These calculated values have been blurred a little, so none is exact

hexagonal La₂O₃, substitutional Hf on the La site complexed with substitutional Hf on the La site (HfLa–HfLa) / approximate hybrid DFT (HSE06) / transition level above valence band (+2/0) 4.49 eV
HfZrO4 [Pc], La on Zr's site next to W on Hf's site, an ordered alloy / approximate hybrid DFT (HSE06) (remark: some electrons of La_Zr–W_Hf(-5) may be the host's own; La_Zr–W_Hf(-5) may not be converged; La_Zr–W_Hf(-7) may not be converged; some electrons of La_Zr–W_Hf(-7) may be the host's own; the host may rearrange around La_Zr–W_Hf(-7)) / transition level above valence band (-5/-7) 5.6 eV
GaN, substitutional Ge on the Ga site complexed with a vacancy on the N sublattice (GeGa–VN) / approximate hybrid DFT (HSE06) / transition level above valence band (+2/+1) 2.4 eV
AlN, substitutional Sc on the Al site complexed with substitutional Zr on the Al site (ScAl–ZrAl) / approximate hybrid DFT (HSE06) / transition level above valence band (0/-1) 4.9 eV
Si₂N₂O [Cmc2₁, orthorhombic], substitutional F on the O site complexed with an O-on-N antisite (FO–ON) / approximate hybrid DFT (HSE06) / transition level above valence band (+2/0) 2.55 eV
GaSb, Ga-on-Sb antisite (GaSb) / approximate hybrid DFT (HSE06) (remark: Ga_Sb(-1) may not be converged) / transition level above valence band (-1/-2) 0.27 eV
alpha-Al₂O₃, substitutional La on the Al site complexed with substitutional La on the Al site (LaAl–LaAl) / approximate hybrid DFT (HSE06) / transition level above valence band (+2/+1) 0.57 eV
rhombohedral AlLaO₃ [R3̄c, rhombohedral], substitutional Ca on the La site complexed with substitutional Ca on the La site (CaLa–CaLa) / approximate hybrid DFT (HSE06) / transition level above valence band (-1/-2) 1.13 eV